Predictions of a model fitted to DFT for real and hypothetical materials (not first-principles results):

| Crystal | Space group | Theory | Resistivity ρ at 300 K [μΩ·cm] |
|---|---|---|---|
| Mg$_{4}$Co$_{7}$As$_{6}$ | Im$\bar{3}$m | ML-PBEsol with spin–orbit coupling | 68 |
| InGa$_{2}$Te$_{6}$Se$_{3}$ | R$\bar{3}$m | ML-r2SCAN | 146 |